ML estimates for possibly hypothetical materials (not calculations):

We ran ML-r²SCAN on trigonal Ca6N3H2Br (P-3m1) and found that its DOS effective mass m_d* of the conduction band is 3.0 m_0.
We ran ML-r²SCAN on hexagonal Zr5ZnSb3 (P63/mcm) and found that its lowest plasmon energy is 17.4 eV.
We ran ML-r²SCAN+rVV10 on triclinic C8H10MnN12 (P-1) and found that its cohesive energy E_c is 4.66 eV per atom.
We ran ML-r²SCAN + SOC on rhombohedral Ba2PbCeO6 (R-3) and found that its α (VB spin splitting) is 0.0000 eV Å.
We ran ML-r²SCAN on orthorhombic LaNdCo3 (Cmc21) and found that its reflection dip wavelength λ_dip is 564 nm.
When cubic Mn3AuN (Pm-3m) is calculated with ML-r²SCAN, the spin polarization of the density of states at the Fermi level is -13 %.
When the junction between GaAs1−xSbx (x = 0.875) and ZnS0.3125Se0.5625Te0.125, pseudomorphic on InP(001) is calculated with ML-HSE06 + SOC, the estimated energy gap of ZnS0.3125Se0.5625Te0.125 is 1.80 eV.
We ran ML-r²SCAN on tetragonal Zr2RhZn (I4/mmm) and found that its interband imaginary permittivity ε″ at 1 eV is 44.0.
We ran ML-r²SCAN on LaPd5InP2 (P4/mmm) and found that its interband imaginary permittivity ε″ at 1.5 eV is 24.6.
When tetragonal Y2TeO6 (P42/mnm) is calculated with ML-r²SCAN+U, the DOS effective mass m_d* of the conduction band is 0.68 m_0.
When CdLaCuFeO6 (Pc) is calculated with ML-r²SCAN+U, the 11 component of the elastic stiffness tensor in Voigt notation is 241 GPa.
When monoclinic KBiTe2Se8 (C2/c) is calculated with ML-r²SCAN, the Ranganathan–Ostoja-Starzewski anisotropy index is 1.81.
We ran ML-r²SCAN on Ni2Rh5Pt (I4/mmm) and found that its maximum spin moment within an atomic sphere is 1.08 Bohr magnetons.
We ran ML-r²SCAN on cubic ordered Mg1.875Cd0.125C (F-43m) and found that its Young's modulus is 164 GPa.
When Al4SiS8 (F-43m) is calculated with ML-DD-r²SCANH with spin-orbit coupling, the excess of the smallest direct bandgap over the fundamental bandgap at the DD-r2SCANH level is 0.014 eV.
When MgCrVS4 (Imma) is calculated with ML-r²SCAN, the mass-specific isochoric heat capacity at 298 K is 0.610 J g⁻¹ K⁻¹.